Surrogate-model predictions

When a nearest-neighbor P(O)–Ni(i) pair in sapphire (aluminum oxide) is calculated with surrogate HSE06 hybrid DFT, the binding energy (positive if they attract) (P_O(+1) + Ni_i(+2) → P_O–Ni_i(+3)) is 0.44 eV.

We ran ML-estimated HSE06 hybrid DFT on a nearest-neighbor C(Ga)–Te(N) pair in hexagonal gallium(III) nitride and found that its binding energy (positive if they attract) (C_Ga(+1) + Te_N(+1) → C_Ga–Te_N(+2)) is 1.06 eV.